Machine-learning estimates for known or invented materials.

## Al3Au4CuMgTi4 (space group #64)
ML-r²SCAN results
predicted Eg: 0.0 eV

## SSn3 (space group #63)
ML-r²SCAN results
predicted Eg: 0.0 eV

## Cr2MnMoO8 (space group #65)
ML-r2SCAN+U results
predicted Eg: 0.0 eV

## C5HfTiW3 (space group #31)
ML-r²SCAN results
predicted Eg: 0.0 eV

## Al2LaRh3 (space group #191)
ML-r²SCAN results
predicted Eg: 0.0 eV

## MoO8P2Pb (space group #15)
ML-r2SCAN+U results
predicted Eg: 1.6 eV

## BaInSi (space group #129)
ML-r²SCAN results
predicted Eg: 0.0 eV

## BiCa2Cl6 (space group #12)
ML-r²SCAN results
predicted Eg: 0.9 eV

## AlHLi2O2 (space group #164)
ML-r²SCAN results
predicted Eg: 5.8 eV

## CoMg2Ni3 (space group #81)
ML-r²SCAN results
predicted Eg: 0.0 eV

## Ca3MoS2Te3 (space group #31)
ML-r2SCAN+rVV10 results
predicted Eg: 0.2 eV

## Pd2Ti2Zr (space group #136)
ML-r²SCAN results
predicted Eg: 0.0 eV

## Rb3La2BiS6 (space group C2/m)
ML-r2SCAN+rVV10 results
predicted Eg: 3.1 eV

## O9SbSc3Sr2 (space group #5)
ML-r²SCAN results
predicted Eg: 4.1 eV

## SiTeSe (space group P42/nmc)
ML-r2SCAN+rVV10 results
predicted Eg: 0.6 eV

## SbSr10Te16Y3 (space group #2)
ML-r2SCAN+rVV10 results
predicted Eg: 1.8 eV